Estimates for ideal, clean interfaces

[ML-r2SCAN+rVV10] TmIn3(100)/NbC(100): work of separation = 2.17 J/m2
[ML-r2SCAN+rVV10] HfMo2(110)/Nb3Au(100): work of separation = 4.7 J/m2
[ML-r2SCAN+rVV10] Ir(111)/BaZrN2(001) (remark: this method failed a lab check: work of separation): work of separation = 1.67 J/m2
[ML-r2SCAN+rVV10] Y(0001)/IrO2(101) interface (remark: this method has passed no lab check, and failed one on pairs that react): work of separation = 5.82 J/m2